At the ML-PBEsol+U level, AgF6FrNaYb [R3m] (remark: without LO-TO splitting) shows a highest-frequency Γ mode without LO–TO splitting of 444 cm^-1.
At the ML-r²SCAN+rVV10 level, the P-42_1m barium tritelluride (001)/Fd-3m silicon(100) interface (remark: this method failed a lab check) shows a work of separation per unit area of 1.4 J/m^2.
At the ML-r2SCAN level, Pt2Si [R-3m] shows a Drude plasma frequency of 6.8 eV.
According to ML-r²SCAN+U, BiCo3Cr4O12 [Im-3] has a bulk modulus B_0 of 229 GPa.
At the ML-r²SCAN+rVV10 level, zirconium titanium oxynitride glass (Ti/(Zr+Ti) = 0.17, N/(N+O) = 0.36) (remark: a learned potential made the glass) shows a tensile modulus of 151 GPa.
At the ML-r2SCAN level, amorphous SiO2/HfO2 with a mixed-oxide dipole layer (50% Pa, 50% Y, 3.6×10¹⁴ cations/cm²) (remark: a learned potential made the glass; this method failed a lab check; the HfO2 is largely crystalline) shows a ΔV_T of -0.20 V.
At the ML-r2SCAN level, AuO32Sn8W7 [P1] shows a m_h* of 5 m0.
At the ML-r²SCAN+rVV10 level, InMg3Se6Y10 [I4/mmm] shows a bulk modulus B_0 of 67 GPa.
According to ML-r2SCAN, the Pd_Si–Si_Pd double antisite in Pd8Si [Cmmm] (charge: 0) has a formation energy of a close antisite pair of 1.1 eV.
At the ML-r²SCAN+rVV10 level, the (10-2) In2P2Sr surface [P2_1/m] shows a surface formation energy of 0.7 J/m^2.
According to ML-HSE06, BaHgIn2Te4 [P4/nbm] has a predicted band-gap energy of 0.8 eV.
According to ML-r2SCAN, Ca3Co2H12 [P-3m1] (temperature: 300 K) has a lattice thermal conductivity without isotope scattering of 7 W/mK.
According to ML-r²SCAN+rVV10 with HSE06 band edges, a Sn(In) center in AsCdInS [R3m] (at the allowed chemical potentials that minimize its formation energy) (remark: further charges may be stable) has a formation energy with the Fermi level at midgap of -0.2 eV.
According to ML-HSE06 + SOC, the indium arsenide/HgxCd1−xS (x = 0.6875) heterojunction on a (110) Al0.125Ga0.875Sb substrate (remark: this method failed a lab check) has a VBO (first layer relative to the second layer) of 0.6 eV.
At the ML-r²SCAN+rVV10 level, As12PdS5 [R-3] shows a direction-averaged coefficient of linear thermal expansion (CLTE) at room temperature of 12 ppm/°C.
According to ML-r²SCAN with HSE06 band edges, a V(O) center in Ga6O11Sr2 [Pnnm] (at the allowed chemical potentials that minimize its formation energy) (remark: further charges may be stable) has a formation energy with the Fermi level at midgap of 0.0 eV.
According to ML-r²SCAN+rVV10, Li3Mg2Cd4Ga3S12 [Cc] has a bulk modulus B_0 of 53 GPa.
At the ML-r2SCAN level, As2Ca2Pd3 [C2/m] shows a bulk modulus B_0 of 84 GPa.
At the ML-HSE06 level, GaInMoO6 [P4_2nm] shows a predicted band-gap energy of 2.5 eV.
At the ML-r²SCAN with HSE06 band edges level, interstitial H in BaMgAsF [P4/nmm] (remark: further charges may be stable) shows a trap level E_t − E_v (0/+1) of 1.3 eV.
According to ML-r²SCAN+rVV10, Ba2GaScSe5 [C222] has a predicted band-gap energy of 1.4 eV.
At the ML-r2SCAN level, Cu2NiO10P2Sn [P1] (temperature: 300 K) shows a lattice thermal conductivity without isotope scattering of 3 W/mK.
According to ML-r²SCAN+rVV10, In2MgS3Se [Fmmm] has a Tr(κ_L)/3 of the isotopically pure material at room temperature (BTE, r2SCAN functional) of 4 W/mK.
At the ML-r²SCAN+rVV10 level, amorphous B87Mo13 oxynitride with 32% N (remark: a learned potential made the glass) shows a tensile modulus of 71 GPa.
According to ML-HSE06, Br15NaRb5Yb [Pnma] has a high-frequency dielectric constant of 3.4.
According to an ML model of the study of adsorption in HSE06 (starting from r²SCAN's structures), the (211) Ga3La5 surface [I4/mcm] has an adsorption energy E_ads of HCOO calculated with the HSE06 hybrid functional of -3.8 eV.
According to ML-r2SCAN, HfMg4N7TaTi [Fdd2] has an average electron effective mass of 0.5 m0.
According to ML-r2SCAN, an Au2Ga/gallium nitride (10-10) Schottky junction has a specific interface energy γ_i of 0.9 J/m^2.
According to ML-PBEsol+U, CaF3 [R-3] (remark: without LO-TO splitting) has a highest-frequency Γ mode without LO–TO splitting of 470 cm^-1.
According to ML-r2SCAN, Ge8La7PuTe8 [P6_3/mcm] has a bulk modulus B_0 of 53 GPa.
At the ML-r2SCAN level, Cu16InS10 [Cmme] shows a predicted band-gap energy of 0.0 eV.
According to ML-r²SCAN with hybrid band edges, amorphous B0.7La0.3O1.5/gallium arsenide (remark: a learned potential made the glass; this method failed a lab check) has an electron injection barrier of 3.2 eV.